Estimates, from a fitted model

Columns: ML-estimated resistivity ρ [μΩ cm]; ML-estimated thermal conductivity [W m⁻¹ K⁻¹]; ML-estimated volume per atom [Å³]; ML-estimated Debye temperature [K]; ML-estimated modulus of compression [GPa]
TiGeAs is 41.2, 24, 16.60, 450, 120
Ni$_{7}$Se$_{8}$ (C2/c) is 114, 9, 16.01, 290, 90
TmFe2Si2 is 94, 13, 14.91, 410, 140
La11Pd4Al9 (Cmmm) is 114, 3.9, 25.6, 240, 60
V$_{5}$Sn$_{3}$Pt$_{15}$Rh$_{3}$ is 92, 6.9, 15.16, 280, 220
Sr$_{2}$Ni$_{7}$P$_{8}$ (P4$_{2}$/m) is 62, 15, 15.37, 410, 110
La$_{0.743}$Os$_{3.24}$Co$_{0.76}$Sb$_{12}$ is 212, 1.7, 23.4, 270, 100
LaMg$_{9}$GaHg$_{3}$Au$_{3}$ is 32.9, 23, 20.6, 230, 66
Li$_{3}$Ru$_{2}$Au is 18.0, 44, 14.21, 290, 100
Y$_{6}$NiTe$_{2}$ is 202, 2.9, 26.8, 220, 59
Tm$_{11}$Co$_{4}$In$_{9}$ is 60, 8, 23.0, 240, 78
Na$_{10}$In$_{6}$Ge$_{3}$ is 133, 0.9, 26.3, 210, 28
GdNi2B2 is 49.5, 22, 12.34, 380, 140
ScPd$_{2}$As$_{2}$ is 51, 16, 16.91, 250, 110
Ti5SiB2 is 58, 21, 13.47, 650, 160
TiSbPt is 198, 4.5, 19.29, 260, 140
CaCu$_{2}$As$_{2}$ is 53, 15, 17.78, 280, 74
Y$_{3}$Ru$_{2}$Pt$_{6}$ is 95, 9, 17.92, 250, 180
Pd$_{4}$Ta is 24.8, 32, 14.90, 300, 210
La$_{2}$Co$_{3}$Si$_{5}$ is 86, 10, 16.30, 470, 130
Ta$_{2}$Ti$_{4}$O is 119, 5.4, 15.35, 340, 180
K4In2Ni7 is 57, 15, 22.6, 210, 41
Fe$_{2}$Pd$_{2}$Y is 36.7, 23, 16.74, 270, 120
Al0.0025Cu0.0475Te2Pd is 48.9, 17, 23.9, 210, 63
Nd$_{2}$CuN is 93, 10, 20.3, 260, 80
Ca$_{2}$Ga$_{3}$Ir is 57, 15, 19.93, 280, 77
Nb$_{3}$OB is 41.2, 27, 12.90, 480, 250
CrSi$_{3}$Ce is 133, 3.9, 16.92, 370, 100
LaGa$_{2}$Au$_{3}$ is 57, 14, 19.79, 200, 100
Ga$_{0.97}$C$_{0.03}$ (Im$\bar{3}$m) is 22.3, 36, 18.82, 290, 62
Lu3Ni29Si4B10 is 65, 14, 10.58, 420, 200
HfNi2B2C is 56, 20, 9.89, 420, 230